Estimated by a model fitted to DFT

At the ML-r2SCAN+rVV10 level, a Cr(100) [Im$\bar{3}$m]/CuGaS$_{2}$(110) [I$\bar{4}$2d] junction (remark: this method failed a lab check: work of separation) shows an ideal work of separation of 1.95 J/m^2.
At the ML-r2SCAN+rVV10 level, P63/mmc PtSb(10-10) on P4/mmm NbRu(110) shows an ideal work of separation of 3.01 J/m^2.
According to ML-r2SCAN+rVV10, a CoB(001) [Pnma]/KAuO$_{2}$(011) [Pmmm] junction (remark: this method failed a lab check: work of separation) has an ideal work of separation of 1.28 J/m^2.
At the ML-r2SCAN+rVV10 level, Pnma SrRuO3(010) on Pm-3m TbMg(100) shows an ideal work of separation of 5.78 J/m^2.
According to ML-r2SCAN+rVV10, a VRh$_{3}$(100) [Pm$\bar{3}$m]/ZrO$_{2}$(001) [P4$_{2}$/nmc] junction (remark: this method failed a lab check: work of separation) has an ideal work of separation of 2.69 J/m^2.
At the ML-r2SCAN+rVV10 level, W(110) on OsB2(210) (ruthenium diboride structure) (remark: this method has passed no lab check, and failed one on pairs that react) shows an ideal work of separation of 4.72 J/m^2.
At the ML-r2SCAN+rVV10 level, a Nb$_{3}$Te(110) [Pm$\bar{3}$n]/Mg$_{2}$GeO$_{4}$(110) [Fd$\bar{3}$m] junction (remark: this method failed a lab check: work of separation) shows an ideal work of separation of 2.59 J/m^2.
At the ML-r2SCAN+rVV10 level, a Ti$_{2}$C(100) [Fd$\bar{3}$m]/CsAu(100) [Pm$\bar{3}$m] junction (remark: this method failed a lab check: work of separation) shows an ideal work of separation of 1.6 J/m^2.
According to ML-r2SCAN+rVV10, a SrMg$_{2}$N$_{2}$(0001) [P$\bar{3}$m1]/WS$_{2}$(0001) [P6$_{3}$/mmc] junction has an ideal work of separation of 0.54 J/m^2.
At the ML-r2SCAN+rVV10 level, a Pd(111) [Fm$\bar{3}$m]/YPd$_{3}$(111) [Pm$\bar{3}$m] junction shows an ideal work of separation of 3.49 J/m^2.
At the ML-r2SCAN+rVV10 level, a BeS(110) [F$\bar{4}$3m]/CsGeI$_{3}$(11$\bar{2}$0) [R3m] junction shows an ideal work of separation of 0.3 J/m^2.
At the ML-r2SCAN+rVV10 level, I4/mmm WSi2(001) on P4/mmm Sr2Nb5O9(001) shows an ideal work of separation of 1.5 J/m^2.
According to ML-r2SCAN+rVV10, P213 CoSi(100) on Fm-3m VN(100) has an ideal work of separation of 1.81 J/m^2.
According to ML-r2SCAN+rVV10, a LaRu$_{2}$(111) [Fd$\bar{3}$m]/SrSi$_{6}$N$_{8}$(010) [Imm2] junction (remark: this method failed a lab check: work of separation) has an ideal work of separation of 2.18 J/m^2.
According to ML-r2SCAN+rVV10, a TiTc(110) [Pm$\bar{3}$m]/Zr$_{3}$Al$_{3}$C$_{5}$(0001) [P6$_{3}$/mmc] junction has an ideal work of separation of 3.09 J/m^2.
At the ML-r2SCAN+rVV10 level, a LaGaO$_{3}$(100) [Pnma]/Ga$_{2}$AsP(100) [P$\bar{4}$m2] [zincblende (110)] junction shows an ideal work of separation of 1.53 J/m^2.
According to ML-r2SCAN+rVV10, a MgAu(110) [Pm$\bar{3}$m]/LaMg$_{3}$(110) [Fm$\bar{3}$m] junction has an ideal work of separation of 1.91 J/m^2.
According to ML-r2SCAN+rVV10, a HfSi(210) [Pnma]/LaSn$_{3}$(110) [Pm$\bar{3}$m] junction has an ideal work of separation of 1.57 J/m^2.
At the ML-r2SCAN+rVV10 level, an Au(100) [Fm$\bar{3}$m]/TbAs(100) [Fm$\bar{3}$m] junction shows an ideal work of separation of 1.74 J/m^2.
At the ML-r2SCAN+rVV10 level, a RbTmS$_{2}$(0001) [R$\bar{3}$m]/BeO(10$\bar{1}$0) [P6$_{3}$mc] junction shows an ideal work of separation of 0.23 J/m^2.
At the ML-r2SCAN+rVV10 level, a Cr$_{3}$C(010) [Pnma]/Ni$_{3}$B(001) [Pnma] junction shows an ideal work of separation of 5.75 J/m^2.
At the ML-r2SCAN+rVV10 level, a CuAl$_{2}$(110) [I4/mcm]/YPt$_{3}$(111) [Pm$\bar{3}$m] junction shows an ideal work of separation of 3.54 J/m^2.
According to ML-r2SCAN+rVV10, a PtGe$_{2}$(110) [Pnnm]/SmRh(110) [Pm$\bar{3}$m] junction has an ideal work of separation of 2.53 J/m^2.
According to ML-r2SCAN+rVV10, the rhombohedral MoB2-type MoB$_{2}$(01$\bar{1}$2)/Rh(111) interface (remark: this method has passed no lab check, and failed one on pairs that react) has an ideal work of separation of 4.34 J/m^2.
At the ML-r2SCAN+rVV10 level, a Co$_{2}$FeSi(110) [Fm$\bar{3}$m]/CdS(110) [F$\bar{4}$3m] junction (remark: this method failed a lab check: work of separation) shows an ideal work of separation of 1.7 J/m^2.
At the ML-r2SCAN+rVV10 level, Fm-3m Ir(111) on R-3m B6O(0001) (remark: this method failed a lab check: work of separation) shows an ideal work of separation of 4.56 J/m^2.
At the ML-r2SCAN+rVV10 level, I-42d CuAlSe2(110) on Fd-3m MgSc2S4(110) shows an ideal work of separation of 0.69 J/m^2.
At the ML-r2SCAN+rVV10 level, an InGaSb$_{2}$(100) [P$\bar{4}$m2] [zincblende (110)]/HfSe$_{2}$(0001) [P$\bar{3}$m1] junction shows an ideal work of separation of 0.24 J/m^2.
At the ML-r2SCAN+rVV10 level, a LaCd(100) [Pm$\bar{3}$m]/Ba$_{3}$SnO(111) [Pm$\bar{3}$m] junction shows an ideal work of separation of 1.49 J/m^2.
According to ML-r2SCAN+rVV10, a Zr$_{5}$Te$_{4}$(110) [I4/m]/K$_{2}$HgO$_{2}$(001) [I4/mmm] junction (remark: this method failed a lab check: work of separation) has an ideal work of separation of 0.32 J/m^2.
At the ML-r2SCAN+rVV10 level, a Sb(0001) [R$\bar{3}$m]/Sr$_{2}$TiO$_{4}$(001) [I4/mmm] junction (remark: this method failed a lab check: work of separation) shows an ideal work of separation of 0.37 J/m^2.
At the ML-r2SCAN+rVV10 level, a SnWO$_{4}$(010) [Pnna]/AlP(110) [F$\bar{4}$3m] junction shows an ideal work of separation of 0.6 J/m^2.